compound, symmetry, method, remark, result
AgInI2, I4/mcm, "ML-r2SCAN+rVV10, quasi-harmonic to first order", -, mean linear thermal expansion coefficient at room temperature from r2SCAN 33 ppm/°C
amorphous Si91Y9 oxynitride with 14% N, -, ML-r2SCAN meta-GGA, a learned potential made the glass, formation energy per atom -2.7 eV atom⁻¹
Ba4YSc7S16, P-1, "ML-r2SCAN, without spin-orbit coupling, over all directions", -, m_e* 0.9 m_0
BaGa4Se7, Pc, ML-r2SCAN+rVV10, without LO-TO splitting, highest Γ-point phonon frequency 297 cm⁻¹